Learned estimates of DFT results for materials that may not exist (not simulated directly):

Within ML-r2SCAN with HSE06's shift, amorphous Ge37Ga17S8Se38 (remark: a learned potential made the glass; this method failed a lab check) is found to have a predicted Tauc gap of 0.83 eV.

Within ML-r2SCAN with HSE06's shift, amorphous Ge20Bi36Se44 (remark: a learned potential made the glass; this method failed a lab check) is found to have a predicted Tauc gap of 0.91 eV.

glassy Ga–Zr–Ba–O (17.3 at.% Ga, 14.6 at.% Zr, 6.5 at.% Ba and 61.6 at.% O) was studied in ML-r2SCAN with HSE06's shift (remark: a learned potential made the glass; this method failed a lab check), where its predicted Tauc gap equals 4.97 eV.

Within ML-r2SCAN with HSE06's shift, amorphous Al60Co40 oxynitride with 17% N (remark: a learned potential made the glass; this method failed a lab check) is found to have a predicted Tauc gap of 3.96 eV.

glassy SiAsTe (atomic ratio Si:As:Te = 37:26:37) was studied in ML-r2SCAN with HSE06's shift (remark: a learned potential made the glass; this method failed a lab check), where its predicted Tauc gap equals 1.06 eV.

melt-quenched amorphous HfFeAs (atomic ratio Hf:Fe:As = 46:30:24) was studied in ML-r2SCAN with HSE06's shift (remark: a learned potential made the glass; this method failed a lab check), where its predicted Tauc gap equals 2.83 eV.

Within ML-r2SCAN with HSE06's shift, amorphous Zr70Si24Lu6 oxide (remark: a learned potential made the glass; this method failed a lab check) is found to have a predicted Tauc gap of 5.29 eV.

glassy Ta–Ti–Bi–O (16.2 at.% Ta, 12.1 at.% Ti, 2.8 at.% Bi and 68.9 at.% O) was studied in ML-r2SCAN with HSE06's shift (remark: a learned potential made the glass; this method failed a lab check), where its predicted Tauc gap equals 4.18 eV.

amorphous Al73Nb20Si7 oxide was studied in ML-r2SCAN with HSE06's shift (remark: a learned potential made the glass; this method failed a lab check), where its predicted Tauc gap equals 4.48 eV.

glassy Te–Bi–O (27.3 at.% Te, 7.3 at.% Bi and 65.5 at.% O) was studied in ML-r2SCAN with HSE06's shift (remark: a learned potential made the glass; this method failed a lab check), where its predicted Tauc gap equals 3.57 eV.

glassy Hf–Al–Zr–O–N (25.8 at.% Hf, 7.4 at.% Al, 5.9 at.% Zr, 33.5 at.% O and 27.4 at.% N) was studied in ML-r2SCAN with HSE06's shift (remark: a learned potential made the glass; this method failed a lab check), where its predicted Tauc gap equals 3.36 eV.

amorphous Ta82Y9Zr9 oxide was studied in ML-r2SCAN with HSE06's shift (remark: a learned potential made the glass; this method failed a lab check), where its predicted Tauc gap equals 4.71 eV.